Predictions of a model fitted to DFT for real and hypothetical materials (not calculations)

* SnMgP₂ in Pna2₁: ML-r²SCAN high-frequency dielectric constant 8.0
* IrAsSe in Pmn2₁: ML-r²SCAN high-frequency dielectric constant 16
* ZnMgAlPN4 in P21/c: ML-r²SCAN high-frequency dielectric constant ε∞ (r2SCAN) 4.4
* ZrCaTeO₆ in P3̄1c: ML-HSE high-frequency dielectric constant 3.4
* Al₅As₃S₃ in Pmm2: ML-r²SCAN high-frequency dielectric constant ε∞ (r2SCAN) 6.1
* ZnMgS₂ in I4̄2d: ML-HSE high-frequency dielectric constant 4.4
* K3Y3TeS8 in R-3m: ML-HSE06, on the structure from r²SCAN+rVV10 optical dielectric constant ε∞ calculated with HSE06 5.0
* SrMn₃C₄O₁₂ in R32: ML-HSE high-frequency dielectric constant 2.9
* AcCsTe₂ in R3̄m: ML-r²SCAN high-frequency dielectric constant ε∞ (r2SCAN) 5.1
* Ga₂Ge₃S₂O₉ in Cmc2₁: ML-r²SCAN and r²SCAN+rVV10 high-frequency dielectric constant 3.3
* VLi₃S₄ in P4̄3m: ML-r²SCAN high-frequency dielectric constant ε∞ (r2SCAN) 3.3
* Sr₃CdS₄ in C2/m: ML-r²SCANh high-frequency dielectric constant 4.7
* AgHfO₅As in C2/c: ML-r²SCAN high-frequency dielectric constant 3.8
* GeP4PbSe6S6 in Pmm2: ML-r²SCAN high-frequency dielectric constant ε∞ (r2SCAN) 6.2
* ScIrS3 in P21/m: ML-HSE high-frequency dielectric constant 9
* SrWO4 in P-1: ML-HSE high-frequency dielectric constant 3.1